Surrogate-model predictions

* GaN (gallium nitride), V_Ga-mediated W_Ga diffusion, q=-2: ML-estimated hybrid DFT (HSE06) migration barrier 2.91 eV
* c-boron nitride, Ti–Cl defect pair (Ti_B–Clᵢ): ML-estimated hybrid DFT (HSE06) binding energy (positive if they attract) (Ti_B(-1) + Cl_i(-1) → Ti_B–Cl_i(-2)) 1.34 eV
* Si (silicon), diffusion of interstitial Ti, q=+2: ML-estimated DFT (r2SCAN) migration barrier 1.52 eV
* cubic indium(III) oxide, Se–Cr defect pair (Se_O–Crᵢ): ML-predicted hybrid DFT (HSE06) (remark: shallow levels aren't counted) transition level below conduction band (+2/+1) 0.5 eV
* beta-gallium(III) oxide, C–Y defect pair (C_O–Y_Ga): estimated hybrid DFT (HSE06) (remark: shallow levels aren't counted) transition level above valence band (+2/+1) 2.43 eV
* Ni (nickel), V_Ni-mediated P_Ni diffusion: ML-estimated DFT (r2SCAN) migration barrier 1.16 eV
* InGaZnO₄ (IGZO) (space group P2/m, #10), Hf–Y defect pair (Hf_In–Y_In), an ordered alloy: ML-predicted hybrid DFT (HSE06) binding energy (positive if they attract) (between neutral defects) 0.15 eV
* hexagonal lanthana, Lu–Y defect pair (Lu_La–Y_La): estimated hybrid DFT (HSE06) binding energy (positive if they attract) (between neutral defects) 0.1 eV
* ZnO (zinc oxide), Hf–H defect pair (Hf_Zn–Hᵢ): estimated hybrid DFT (HSE06) (remark: shallow levels aren't counted) transition level above valence band (+3/+1) 2.28 eV
* theta-Al2O3 (space group C2/m), N on O's site next to interstitial Cl: ML-predicted hybrid DFT (HSE06) (remark: shallow levels aren't counted) transition level above valence band (-1/-2) 4.82 eV
* AlN (aluminum nitride), Si–Co defect pair (Si_Al–Coᵢ): ML-estimated hybrid DFT (HSE06) binding energy (positive if they attract) (between neutral defects) 1.43 eV
* alpha-quartz silica (space group P3₂21, #154), Ge–Te defect pair (Ge_Si–Te_O): surrogate hybrid DFT (HSE06) (remark: shallow levels aren't counted) transition level above valence band (+2/+1) 0.93 eV